According to ML-r²SCAN, AuLi₂SbS₄ [I-4] has a shear modulus of 14 GPa.

According to ML-r²SCAN, Ag₁₇Mg₅₄ [Immm] has a phonon-limited resistivity at 300 K of 13 μΩ cm.